Estimates for ideal, clean interfaces

Formula & Functional & Remark & Ideal work of separation [J/m^2] \\
\hline
Pm-3m TmTl(111) on I4/mmm TiAl3(101) & estimated r²SCAN+rVV10 & - & 2.47 \\
Ta$_{3}$B$_{2}$(111)/TaN(10$\bar{1}$1) [P$\bar{6}$2m] stack & estimated r²SCAN+rVV10 & - & 3.97 \\
Cmcm V2B3(010) on Pnnm OsSb2(101) & estimated r²SCAN+rVV10 & this method failed a lab check: work of separation & 3.58 \\
ZrW$_{2}$(110)/GdGaO$_{3}$(001) stack & estimated r²SCAN+rVV10 & this method failed a lab check: work of separation & 3.18 \\
ZrNi$_{3}$(0001)/YNiSb(100) stack & estimated r²SCAN+rVV10 & this method failed a lab check: work of separation & 2.64 \\
F-43m LiAlGe(110) on Fd-3m MgSc2S4(110) & estimated r²SCAN+rVV10 & - & 0.88 \\
TbHg(100)/YbIn(100) stack & estimated r²SCAN+rVV10 & - & 2.84 \\
TiAl(001)/Sr$_{3}$Ti$_{2}$O$_{7}$(001) stack & estimated r²SCAN+rVV10 & this method failed a lab check: work of separation & 1.88 \\
Mo$_{5}$Si$_{3}$(110)/Hf$_{2}$S(10$\bar{1}$2) stack & estimated r²SCAN+rVV10 & - & 3.66 \\
SrRuO$_{3}$(010)/LiPd(10$\bar{1}$0) stack & estimated r²SCAN+rVV10 & - & 2.96 \\
NiAl(110) on Ta2C(0001) (anti-CdI2 structure) & estimated r²SCAN+rVV10 & this method has passed no lab check, and failed one on pairs that react & 4.5 \\
NiGe(101)/AlB2-type YSi$_{2}$(11$\bar{2}$0) stack & estimated r²SCAN+rVV10 & - & 2.43 \\